# Neural-network predictions for known or invented materials (not first-principles results)

[ML-r²SCAN with HSE06's shift] amorphous Hf0.88Si0.09Zr0.03O0.92N0.72 (remark: a learned potential made the glass; this method failed a lab check): estimated Tauc band gap = 3.42 eV
[ML-r²SCAN with HSE06's shift] amorphous Ti76Ba24 oxide (remark: a learned potential made the glass; this method failed a lab check): estimated Tauc band gap = 4.27 eV
[ML-r²SCAN with HSE06's shift] amorphous C76Y24 oxide (remark: a learned potential made the glass; this method failed a lab check): estimated Tauc band gap = 6.21 eV
[ML-r²SCAN with HSE06's shift] amorphous Y2O3-SiO2-ZrO2 (molar ratio 38.9:52.8:8.3) (remark: a learned potential made the glass; this method failed a lab check): estimated Tauc band gap = 5.86 eV
[ML-r²SCAN with HSE06's shift] amorphous Te60Se34As6 (remark: a learned potential made the glass; this method failed a lab check): estimated Tauc band gap = 0.64 eV
[ML-r²SCAN with HSE06's shift] amorphous HfO2-Al2O3-ZrO2-SiO2 (molar ratio 55.5:15.6:18.5:10.4) (remark: a learned potential made the glass; this method failed a lab check): estimated Tauc band gap = 5.52 eV
[ML-r²SCAN with HSE06's shift] amorphous P2O5-Nb2O5-Al2O3 (molar ratio 73:17:10) (remark: a learned potential made the glass; this method failed a lab check): estimated Tauc band gap = 4.48 eV
[ML-r²SCAN with HSE06's shift] amorphous SiO2-B2O3-Al2O3 (molar ratio 71.8:24.4:3.8) (remark: a learned potential made the glass; this method failed a lab check): estimated Tauc band gap = 7.98 eV
[ML-r²SCAN with HSE06's shift] amorphous Se52As29Zr19 (remark: a learned potential made the glass; this method failed a lab check): estimated Tauc band gap = 1.53 eV
[ML-r²SCAN with HSE06's shift] amorphous Y2O3-GeO2-Ta2O5 (molar ratio 30.7:54:15.3) (remark: a learned potential made the glass; this method failed a lab check): estimated Tauc band gap = 5.09 eV
[ML-r²SCAN with HSE06's shift] amorphous Ge42Se36Te16Sb6 (remark: a learned potential made the glass; this method failed a lab check): estimated Tauc band gap = 0.68 eV
[ML-r²SCAN with HSE06's shift] amorphous Se38Y37Te25 (remark: a learned potential made the glass; this method failed a lab check): estimated Tauc band gap = 1.92 eV
[ML-r²SCAN with HSE06's shift] amorphous SnO2-SiO2-ZnO (molar ratio 71:20:9) (remark: a learned potential made the glass; this method failed a lab check): estimated Tauc band gap = 2.66 eV
[ML-r²SCAN with HSE06's shift] amorphous Si0.62Sn0.29Y0.09O1.42N0.36 (remark: a learned potential made the glass; this method failed a lab check): estimated Tauc band gap = 3.88 eV
[ML-r²SCAN with HSE06's shift] amorphous Se66As31S3 (remark: a learned potential made the glass; this method failed a lab check): estimated Tauc band gap = 1.55 eV
[ML-r²SCAN with HSE06's shift] amorphous Al67Nb27La6 oxide (remark: a learned potential made the glass; this method failed a lab check): estimated Tauc band gap = 4.50 eV